Surrogate-model predictions

Formula  System  Functional  Charge-conserving binding energy for Zn_Si(0) + Zr_Si(0) → Zn_Si–Zr_Si(0) [eV]
α-quartz SiO2  substitutional Zn on the Si site and a single Zr atom replacing Si side by side  estimated HSE06  1.02